Machine-learning estimates, not calculations

polar orthorhombic HfO2, As on O's site next to interstitial K; estimated HSE06 (remark: shallow levels aren't counted); thermodynamic charge transition level (+6/+4) from the valence band: 1.47 eV
4H-SiC (P63mc), Mo_C substitutional defect with a single C interstitial as its nearest neighbour; ML-predicted HSE06 (remark: shallow levels aren't counted); transition level below conduction band (0/-1): 0.39 eV